Properties predicted by machine learning (not calculations):

We ran ML-r2SCAN+rVV10 on melt-quenched amorphous La₃₆.₉Hf₂.₉P₁.₂O₄₈.₃N₁₀.₆ (remark: a learned potential made the glass) and found that its formation energy is -3.23 eV/atom.
When monolayer SnO on Cu(100) is calculated with ML-r2SCAN+rVV10, the unrelaxed work of separation is 1.24 J/m².
When the (100) surface of Y6RhS5 (space group C2/m) is calculated with ML-r2SCAN, the surface energy is 0.90 J/m2.
When the Ti(0001)–fluorite-structured ThO₂(111) interface is calculated with ML-r2SCAN+rVV10 (remark: this method failed a lab check), the work of separation is 1.90 J/m².
We ran ML-r2SCAN+rVV10 on a (201) slab of yttrium tin antimonide (Y₅Sn₂Sb₂) (space group Cmce) and found that its work function is 3.67 eV.
When a Mn-for-Ga substitution (Mn_Ga) in CuGa₂AsSe₂ (space group I4̄m2) (in the growth regime where the defect forms most readily) is calculated with ML-r2SCAN with HSE06 band edges (remark: further charges may be stable), the formation energy with Fermi level in mid gap is 0.43 eV.
We ran ML-r2SCAN on NpRu₆Al₅ intermetallic (space group C2/m) and found that its formation energy is -0.64 eV/atom.
When VCoSi on c-BN(110) is calculated with ML-r2SCAN, the interface energy is 4.31 J/m².
We ran ML-r2SCAN+rVV10 with HSE06 band edges on orthorhombic Ir₃Si₄(100)/orthorhombic YCuS₂(101), lattice match 2 (remark: this method failed a lab check) and found that its electron barrier is 0.98 eV.
When cadmium beryllium selenide (CdBeSe₂) (space group Cc) is calculated with ML-r2SCAN+rVV10, the formation energy is -0.79 eV/atom.
When Li3Ti5Co3Ni2Ge5 (space group C2) is calculated with ML-r2SCAN+rVV10, the formation energy is -0.59 eV/atom.
When Sr2Al7GaFe3S17 (space group P21/c) is calculated with ML-r2SCAN, the electron effective mass is 21.7 m_e.
When ZrSi on AlN(0001) is calculated with ML-r2SCAN with HSE06 band edges (remark: this method failed a lab check), the electron barrier is 2.51 eV.
When tantalum niobium antimonide (Ta₅Nb₆Sb) (space group Cmcm) is calculated with ML-PBEsol, the resistivity at 300 K is 58 μΩ cm.
When scandium aluminum arsenide (ScAlAs₂) (space group Pmc2₁) is calculated with ML-DD-r2SCANH with spin-orbit coupling, the estimated band gap is 1.84 eV.
When calcium iron oxide (CaFe₅O₉) (space group P2₁/c) is calculated with ML-r2SCAN+U, the estimated band gap is 0.67 eV.
When the MgS₀.₂₅Se₀.₆₂₅Te₀.₁₂₅/AlAsSb (Sb fraction 0.25) heterojunction grown on In₀.₃₇₅Ga₀.₆₂₅As(001) is calculated with ML-HSE06 with spin–orbit coupling (remark: this method failed a lab check), the hole barrier from the first layer into the second is -1.42 eV.
When melt-quenched amorphous Si₂₂.₄Ta₁₁.₁O₅₄.₅N₁₂ is calculated with an ML model of a learned potential, the density is 4.07 g/cm³.
We ran ML-r2SCAN+rVV10 on K₆AlBS₆ (space group C2/m) and found that its hole mass is 6.7 m_e.
We ran ML-r2SCAN on a neutral O monovacancy (V_O) in strontium zirconium tantalum oxide (Sr₂ZrTaO₆) (space group P2₁/c) (O-rich limit) and found that its formation energy is 6.72 eV.
We ran ML-r2SCAN on amorphous ZrO₂ covered by crystalline NbScN₂ (remark: a learned potential made the glass) and found that its unrelaxed work of separation is 2.20 J/m².
When the Al–Ta antisite pair in Ta₄Al₂₁Os₁₂ intermetallic (space group P31m) (charge: 0) is calculated with ML-r2SCAN, the energy to exchange two nearby atoms is 0.36 eV.
We ran ML-HSE06 on francium silver gold sulfide (FrAg₂AuS₂) (space group C2/m) and found that its estimated band gap is 2.66 eV.
We ran ML-r2SCAN on a (101) slab of Y₄Ru₃Rh intermetallic (space group P4/mmm) and found that its adsorption energy of H by r2SCAN is -1.17 eV.